Calculated results with some random noise added

- zinc-blende GaP, single S atom replacing P and Te occupying one P site side by side: approximate HSE06 (remark: the host may rearrange around S_P–Te_P(0)) energy released by the reaction S_P(+1) + Te_P(+1) + 2 e⁻ → S_P–Te_P(0) 0.99 eV
- Hf0.5Zr0.5O2 in hafnia's polar orthorhombic form, with Hf and Zr in alternate (001) planes, nearest-neighbour pair of the La_Hf substitutional defect and W occupying one Hf site: approximate HSE06 (remark: some electrons of La_Hf–W_Hf(-4) may be the host's own; some electrons of W_Hf(-3) may be the host's own) fixed-charge binding energy (q = -4) 0.22 eV
- TiO2, Ti-site Y with an adjacent Ti vacancy carrying total charge -5, anatase: approximate r2SCAN (remark: The guest and the vacancy have formal charges of one sign, so they may repel, and be kept together only by the definition) migration enthalpy (along [0 1 0]) 2.48 eV
- monoclinic Ga2O3, nearest-neighbor pair of substitutional Mg on the Ga sublattice and In on the Ga site: approximate HSE06 binding energy of the 0 complex 0.25 eV
- cubic BAs (space group F-43m), nearest-neighbor pair of the As vacancy and a C_As substitution: approximate HSE06 (remark: C_As–v_As(-1) can rearrange into a lower defect; v_As(0) can rearrange into a lower defect) pair binding energy at total charge -1 1.33 eV
- polar orthorhombic HfO2, nearest-neighbor pair of a Ta_Hf substitution and N in place of one O atom: approximate HSE06 energy released by the reaction N_O(0) + Ta_Hf(+1) → N_O–Ta_Hf(+1) 0.32 eV
- α-quartz SiO2, As atom occupying a Si site next to S on the O site: approximate HSE06 binding energy associated with As_Si(+1) + S_O(0) → As_Si–S_O(+1) 0.93 eV
- monoclinic ZrO2, N_O-Sr_Zr complex: approximate HSE06 Fermi-level-dependent binding energy at the conduction band's bottom -0.76 eV
- CaF2 (space group Fm-3m), O_F–V_F complex in the 0 charge state, fluorite-type: approximate r2SCAN long-range migration barrier (in all three dimensions) 1.14 eV
- silicon, nearest-neighbour configuration of the Li interstitial and C on the Si sublattice: approximate HSE06 binding energy (positive if they attract) (between neutral defects) -0.15 eV
- ZnTe (space group F-43m), vacant tellurium site beside substitutional aluminum on the zinc sublattice: approximate HSE06 (remark: Al_Zn–v_Te can rearrange into a lower defect; v_Te can rearrange into a lower defect) stabilization energy of the pair in Al_Zn(+1) + v_Te(0) → Al_Zn–v_Te(+1) 0.04 eV
- InGaZnO4 (space group P2/m), He interstitial carrying total charge 0, ordered crystalline: approximate HSE06 hopping barrier for long-range diffusion (along [0 1 0]) 0.85 eV
- zinc-blende InP, C on P's site next to Sn on In's site: approximate HSE06 binding energy for E_F pinned at the valence band's top 0.58 eV
- alpha-Al2O3 (space group R-3c), nearest-neighbor pair of N on the O site and Hf replacing an Al atom: approximate HSE06 neutral binding energy 4.41 eV
- 4H-SiC, pair made of substitutional B on the C site and substitutional vanadium on the Si site: approximate HSE06 binding energy (positive if they attract) (between neutral defects) 1.8 eV
- h-BN (space group P63/mmc), C substituting for B and O on the N sublattice side by side: approximate HSE06 ε(+1/0) − E_V 2.39 eV
- β-Si3N4, nearest-neighbour configuration of a single C atom replacing N and C substituting for Si: approximate HSE06 energy lowering upon pairing, C_N(0) + C_Si(0) → C_N–C_Si(0) 1 eV
- zinc-blende GaSb, interstitial Ni in charge state 0: approximate HSE06 migration barrier (in all three dimensions) 0.08 eV
- alpha-GaN, O substituting for N next to the F_N substitutional defect: approximate HSE06 binding energy (attraction positive) for F_N(+2) + O_N(+1) → F_N–O_N(+3) -0.61 eV
- tetragonal SrTiO3, Mg on Ti's site next to Nb on Ti's site: approximate HSE06 (remark: sensitive to the host's soft mode; the perfect host can distort, which the reference lacks; the host may rearrange around Mg_Ti–Nb_Ti(+1)) energy of the +1/-1 transition above the valence band top 0.62 eV
- 2H-MoS2 (space group P63/mmc), V_S-V_S complex: approximate HSE06 (remark: v_S–v_S(-3) has its parts in two layers) transition level above valence band (-1/-3) 0.89 eV
- cubic Y2O3, one Al atom in place of a host Y atom and substitutional Ca on the Y site on neighbouring sites: approximate HSE06 binding energy for Al_Y(0) + Ca_Y(-1) → Al_Y–Ca_Y(-1) 0.33 eV
- bixbyite In2O3, interstitial Cu atoms [+2], unpaired electrons: 1: approximate r2SCAN migration enthalpy (in all three dimensions) 0.81 eV
- wurtzite AlN (space group P63mc), Be at an Al site next to Mg in place of one Al atom: approximate HSE06 energy released by the reaction Be_Al(0) + Mg_Al(0) + h⁺ → Be_Al–Mg_Al(+1) 0.2 eV
- Si2N2O (space group Cmc21), V_O defect as a nearest neighbour of a single O vacancy: approximate HSE06 fixed-charge binding energy (q = -2) 0.56 eV
- wurtzite BeO, vacancy on the Be sublattice next to the O vacancy: approximate HSE06 association energy for v_Be(0) + v_O(+2) → v_Be–v_O(+2) 1.42 eV
- bixbyite Sc2O3, nearest-neighbor pair of Si in place of one Sc atom and F on the O site: approximate HSE06 binding energy (attraction positive) for F_O(+1) + Si_Sc(+1) → F_O–Si_Sc(+2) 0.44 eV
- quartz-type GeO2, 1NN complex of substitutional Y on the Ge site with a single Hf atom replacing Ge: approximate HSE06 (remark: Hf_Ge–Y_Ge(0) is lower with its parts further apart; the host may rearrange around Hf_Ge–Y_Ge(+1); a lower state of Hf_Ge–Y_Ge(+1) may be missing) E(+1/0) − E_VBM 1.43 eV
- cuprite Cu2O, Ni in interstitial configuration in charge state +1, unpaired electrons: 1: approximate r2SCAN rate-limiting migration barrier (in all three dimensions) 0.19 eV
- Y3Al5O12 (space group Ia-3d), +2 state of Cu_int, garnet, unpaired electrons: 1: approximate r2SCAN activation energy for migration (along [1 -1 -1]) 0.94 eV
- HfSiO4 (space group I41/amd), F on O's site next to Ti on Hf's site: approximate HSE06 (remark: some electrons of F_O–Ti_Hf(-4) may be the host's own; the host may rearrange around F_O(-1)) binding energy (attraction positive) for F_O(-1) + Ti_Hf(-2) + e⁻ → F_O–Ti_Hf(-4) -0.7 eV
- litharge-type SnO, Ga atom occupying a Sn site next to an O vacancy: approximate HSE06 ε(+1/-1) above the valence band maximum 0.23 eV